Surrogate-model predictions

4H-SiC, Mg_C substitutional defect directly beside substitutional Ti on the Si site by estimated HSE06 -> complex binding energy for total charge +2 0.97 eV
wurtzite ZnO, La on Zn's site next to N on O's site by ML-HSE06 -> binding energy (positive if they attract) (La_Zn(+1) + N_O(-1) → La_Zn–N_O(0)) 0.64 eV
polar orthorhombic HfO2, Lu_Hf-Nb_Hf pair by surrogate HSE06 -> complex binding energy for total charge -3 -0.14 eV
α-quartz SiO2, Ca on the Si sublattice with a single Si vacancy as its nearest neighbour by estimated HSE06 (remark: shallow levels aren't counted) -> depth of the -2/-3 level below the CBM 2.23 eV
diamond cubic Si (space group Fd-3m), interstitial Fe directly beside the N_Si substitutional defect by ML-HSE06 -> binding energy associated with N_Si(-1) + Fe_i(0) → N_Si–Fe_i(-1) 1.14 eV
α-Al2O3, Sc-on-Al substitution with the Al vacancy as its nearest neighbour by estimated HSE06 -> binding energy of the neutral pair 0.57 eV
hexagonal La2O3, Br_O-Ge_La pair by ML-HSE06 (remark: shallow levels aren't counted) -> position of the -2/-4 level above the VBM 4.89 eV
bixbyite In2O3 (space group Ia-3), vacancy left by a missing In atom and S substituting for O on neighbouring sites by surrogate HSE06 -> pair binding energy for a Fermi level at mid-gap 5.26 eV
zinc-blende SiGe, S_Ge-H_i pair, an ordered alloy by surrogate HSE06 (remark: shallow levels aren't counted) -> thermodynamic +1/0 level above the valence band 1.04 eV
Si2N2O, Cu in interstitial configuration carrying total charge -1, orthorhombic by estimated HSE06 -> hopping barrier for long-range diffusion 0.43 eV
rutile TiO2, nearest-neighbour configuration of In on the Ti sublattice and Be at a site normally held by Ti by estimated HSE06 (remark: shallow levels aren't counted) -> position of the -1/-3 level above the VBM 0.86 eV
h-BN (space group P63/mmc), Mg_B-Cl_i complex by ML-estimated HSE06 (remark: shallow levels aren't counted) -> energy of the +2/+1 transition above the valence band top 0.07 eV
wurtzite GaN, Mg-on-Ga substitution in the first coordination shell of Ag substituting for Ga by estimated HSE06 (remark: shallow levels aren't counted) -> position of the -2/-3 level above the VBM 2.25 eV
monoclinic ZrO2 (space group P21/c), nearest-neighbour configuration of In substituting for Zr and the Sc-on-Zr substitution by ML-estimated HSE06 -> binding energy when E_F lies at the host's own trapped hole's level 0.61 eV
monoclinic Ga2O3, Zr-on-Ga substitution adjacent to vanadium in an interstitial position by surrogate hybrid DFT (HSE06) (remark: shallow levels aren't counted) -> transition level below conduction band (+2/+1) 0.69 eV
HfZrO4 (space group Pc), Ca_Zr-Mg_Hf complex, an ordered alloy by surrogate HSE06 -> binding energy with pair and constituents neutral 1.34 eV
wurtzite AlN (space group P63mc), extra N atom between lattice sites paired with the H_i defect at nearest-neighbour distance by ML-HSE06 (remark: shallow levels aren't counted) -> location of ε(-2/-4) above the valence band edge 5.58 eV
C-type Sc2O3, complex of fluorine at an oxygen site and a beryllium interstitial by ML-estimated HSE06 -> pair binding energy at total charge +3 -0.52 eV
diamond, nearest-neighbor pair of a Pt_C substitution and oxygen at a carbon site by ML-HSE06 (remark: shallow levels aren't counted) -> distance of the 0/-1 level below the conduction band 2.11 eV
ZnSe (space group F-43m), interstitial arsenic diffusion, zinc-blende, charge +1 by ML-predicted r2SCAN -> migration enthalpy 0.64 eV
germanium, nearest-neighbour pair of C occupying one Ge site and the C interstitial by ML-estimated HSE06 -> binding energy (positive if they attract) (between neutral defects) 1.49 eV
β-Si3N4 (space group P63/m), Ag in place of one Si atom next to C at a Si site by ML-estimated HSE06 -> energy released by the reaction Ag_Si(-2) + C_Si(0) → Ag_Si–C_Si(-2) 1.1 eV
rutile SnO2, C replacing an O atom beside substitutional Al on the Sn sublattice by estimated HSE06 -> binding energy with pair and constituents neutral 3.44 eV
rhombohedral LaAlO3, V_La-Cu_i complex by ML-estimated HSE06 -> charge-neutral pair binding energy 9.53 eV
zircon-type ZrSiO4, Ca on Zr's site next to Nb on Zr's site by estimated HSE06 -> fixed-charge binding energy for Ca_Zr(-2) + Nb_Zr(+1) → Ca_Zr–Nb_Zr(-1) 0.75 eV
ZnTe (space group F-43m), fluorine on the tellurium site paired with titanium on the zinc site by ML-HSE06 (remark: shallow levels aren't counted) -> transition level above valence band (+2/+1) 0.26 eV
BeO (space group P63mc), Au interstitial with charge +1, wurtzite by ML-r2SCAN -> migration barrier 0.75 eV
cuprite Cu2O, +2 state of interstitial W by ML-predicted HSE06 -> migration enthalpy 0.99 eV
InP (space group F-43m), migration of interstitial Pt, zinc-blende, charge +2 by ML-HSE06 -> rate-limiting migration barrier 1.17 eV
rock-salt MgO, Ga at a Mg site next to a S_O substitution by ML-predicted HSE06 -> binding energy (positive if they attract) (Ga_Mg(-1) + S_O(0) → Ga_Mg–S_O(-1)) 0.68 eV
zinc-blende GaAs, complex of one Na atom in an interstitial position and interstitial Cl at nearest-neighbour separation by ML-predicted HSE06 -> charge-conserving binding energy for Cl_i(-1) + Na_i(+1) → Cl_i–Na_i(0) 0.59 eV
bulk 2H-MoS2, V_Mo defect with Hf occupying one Mo site as its nearest neighbour by ML-HSE06 -> binding energy (positive if they attract) (Fermi level at mid-gap) 0.69 eV